Machine-learning estimates for real and hypothetical materials (not calculations).

ML-r2SCAN predicts that crystalline Ta3ZrC4 on top of a-HfO2 (remark: a learned potential made the glass; this method failed a lab check) has an EWF of 3.89 eV. ML-HSE06 + spin-orbit coupling predicts that Ge/Si0.78125Ge0.21875 on GaAs(110) (remark: this method failed a lab check) has a CBO (second layer − the first layer) of -0.32 eV. ML-r²SCAN+rVV10 predicts that NiAl(110) on BeO(11−20) (wurtzite structure) (remark: this method failed a lab check) has a reversible work per unit area to separate the interface into two free surfaces of 0.58 J m-2. ML-r²SCAN+rVV10 gives HgH2ZrO4 (space group P21/c) a predicted band gap Eg of 2.49 eV. ML-r²SCAN+rVV10 gives MgSrBr4 (001) (space group P2/m) a valence band maximum below the vacuum level of 7.63 eV. ML-r²SCAN+rVV10 predicts that KPd2Cl8 (space group P2/m) has a ħω_p of 1.78 eV. ML-r2SCAN gives W41S59 glass (remark: a learned potential made the glass) a zero-frequency dielectric constant of 14.0. ML-r²SCAN+rVV10 predicts that N10H13AgO9 (space group P-1) has an effective hole mass of 11.1 m₀. ML-r²SCAN+rVV10 predicts that P63/mmc AuSn(10-10) on Pnma SrGd2O4(001) (remark: this method failed a lab check) has a work per unit area to separate the interface into two free surfaces of 0.83 J m-2. ML-r2SCAN gives TiTa3V8 (space group P3m1) a shear modulus of elasticity of 33.5 GPa. ML-r2SCAN predicts that FeC6N6H4 (010) (space group P-1) has an E_surf of 0.17 J m-2. ML-r2SCAN predicts that crystalline AlMo on top of a-HfO2 (remark: a learned potential made the glass) has a work of separation with slabs frozen at the interface geometry of 2.43 J m-2. ML-r2SCAN gives rubidium fluoroberyllate (space group Pnma) (remark: without LO-TO splitting) a top zone-centre optical mode of 863 cm⁻¹. ML-r²SCAN with hybrid band edges predicts that the Ga2AsP–a-Al0.8Ta0.2O1.7 interface (remark: a learned potential made the glass; this method failed a lab check) has a conduction band offset (CBO, the insulator relative to the semiconductor) of 1.73 eV. an ML model of the study of adsorption in HSE06+D4 (starting from r²SCAN+rVV10's structures) predicts that Sr2Pd3Ge5 (101) (space group Ibam) has an E_ads of CO (HSE06+D4) of -0.85 eV. ML-r2SCAN gives HfZrPdCu (space group Amm2) a predicted band gap Eg of 0.00 eV. ML-r²SCAN+rVV10 with HSE06 band edges gives rhombohedral KDyS2 (10-14) covered by orthorhombic TiSi (110) (remark: this method failed a lab check; 4f levels left out) an n-SBH of 0.88 eV. ML-r²SCAN+rVV10 with HSE06 band edges gives cuprite Cu2O (110) covered by rock-salt InTe (111) (remark: this method failed a lab check) an n-SBH of 0.99 eV. ML-HSE06 gives Al on C's site in CaC2 (space group I4/mmm) (remark: further charges may be stable) a donor level (+/0) above Ev of 2.52 eV. ML-r²SCAN with HSE06 band edges predicts that NbZn3 on CdZnTe2(110) (remark: this method failed a lab check) has an n-SBH of 0.64 eV. ML-r2SCAN predicts that CaFe on top of a-Al2O3 (remark: a learned potential made the glass; this method failed a lab check) has an EWF of 3.28 eV. ML-r²SCAN+U gives Ni2TiSi2O8 (space group C2/m) a shear modulus of elasticity of 77 GPa. ML-HSE06 + spin-orbit coupling predicts that the AlxGa1−xAs (x = 0.4375)/GaAs1−xSbx (x = 0.9375) heterojunction, (001) orientation, at the in-plane lattice constant of InAs (remark: this method failed a lab check) has a CBO (second layer − the first layer) of 0.28 eV. ML-HSE06 gives Li3SbSe3 (100) (space group P2_13) (from the bulk band edges) a valence band maximum below the vacuum level of 5.72 eV. ML-r²SCAN with HSE06 band edges predicts that Be on O-terminated diamond(111) (remark: this method failed a lab check) has an n-SBH of 2.47 eV. an ML model of a learned potential gives amorphous S25Sb25Te50 a mass density (ρ) of 5.31 g cm⁻³. ML-r²SCAN+rVV10 with HSE06 band edges gives P63/mmc Ti(10-10) on C2/c Y2SiO5(10-1) (remark: this method failed a lab check) an n-SBH of 1.49 eV. ML-HSE06 predicts that ZrSn2Se6 (001) (space group C2/m) (from the bulk band edges) has a valence band maximum below the vacuum level of 6.19 eV. an ML model of a dielectric-dependent hybrid + spin-orbit coupling predicts that the β-(AlxGa1−x)2O3 (x = 0.375)/β-Al1.5In0.25Ga0.25O3 heterojunction, (−201) orientation, at the in-plane lattice constant of β-Al1.5In0.5O3 (remark: this method failed a lab check) has a CBO (second layer − the first layer) of 0.45 eV. ML-r²SCAN with HSE06's shift predicts that amorphous Nb49Co44Bi7 oxide (remark: a learned potential made the glass; this method failed a lab check) has a predicted Tauc gap of 3.97 eV. ML-r2SCAN predicts that Hf3CSb (space group Pm-3m) has a ħω_p of 4.61 eV. ML-r²SCAN+rVV10 gives Al0.74Ba0.26O0.362N0.672 glass (remark: a learned potential made the glass) a per-atom formation energy of -1.93 eV per atom.